# Output of a DFT surrogate for real and hypothetical materials

[ML-r2SCAN with HSE06 band edges] PdCu/InP(001) Schottky junction (remark: this method failed a lab check): E_c − E_F at the interface = 0.38 eV
[ML-r2SCAN with HSE06 band edges] Nb3Ga2 on GaN(0001) (remark: this method failed a lab check): E_c − E_F at the interface = 0.83 eV
[ML-r2SCAN with HSE06 band edges] PdGe/H-terminated diamond(110) Schottky junction (remark: this method failed a lab check): E_c − E_F at the interface = 4.91 eV
[ML-r2SCAN with HSE06 band edges] Hf2Ni/Si(111) Schottky junction, with interfacial Pd (remark: this method failed a lab check): E_c − E_F at the interface = 0.45 eV
[ML-r2SCAN with HSE06 band edges] PdIn on Si(111) (remark: this method failed a lab check): E_c − E_F at the interface = 0.67 eV
[ML-r2SCAN with HSE06 band edges] VPd3/AlGaAs2(110) Schottky junction (remark: this method failed a lab check): E_c − E_F at the interface = 0.94 eV
[ML-r2SCAN with HSE06 band edges] NbPtSi/c-BN(001) Schottky junction (remark: this method failed a lab check): E_c − E_F at the interface = 3.22 eV
[ML-r2SCAN with HSE06 band edges] VB/Ge(001) Schottky junction (remark: this method failed a lab check): E_c − E_F at the interface = 0.60 eV